formula & space group & theory & remark & result \\
\hline
HfMo$_2$ contact to CdZnTe$_2$(110) & - & ML-r2SCAN with HSE06 band edges & this method failed a lab check & n-type barrier height 0.38 eV \\
LaGa$_x$Sc$_{1-x}$O$_3$ (x = 0.75)/BaZr$_x$Sn$_{1-x}$O$_3$ (x = 0.75) heterostructure on SrTiO$_3$(001) & - & an ML model of a dielectric-dependent hybrid with spin–orbit coupling & this method failed a lab check & valence-band offset (LaGa$_{0.75}$Sc$_{0.25}$O$_3$ minus BaZr$_{0.75}$Sn$_{0.25}$O$_3$) 0.38 eV \\
Pt(111) on W2C(111) (ζ-Fe2N structure) & - & ML-r2SCAN+rVV10 & this method failed a lab check & W$_{sep}$ 4.24 J m⁻² \\
non-crystalline Se$_{61}$Ge$_{21}$Si$_{14}$Ga$_4$ & - & ML-r2SCAN+D3 & a learned potential made the glass & form. energy -0.30 eV atom⁻¹ \\
non-crystalline TeO$_2$-TiO$_2$-ZrO$_2$ (molar ratio 68:25:7) & - & ML-r2SCAN+rVV10 & a learned potential made the glass & modulus of elasticity in tension 56 GPa \\
I4$_1$/amd YSi$_2$(001)/R$\bar{3}$m Bi$_2$Se$_3$(0001) & - & ML-r2SCAN+rVV10 with HSE06 band edges & this method failed a lab check & n-type barrier height -0.83 eV \\
nickel platinum sulfide Ni$_3$Pt$_2$S$_8$ & Ibam, orthorhombic & ML-r²SCAN & - & formation enthalpy -0.36 eV atom⁻¹ \\
amorphous SiO$_2$ with a LaMg metal gate & - & ML-r²SCAN & a learned potential made the glass & W$_{sep}$ (unrelaxed) 2.40 J m⁻² \\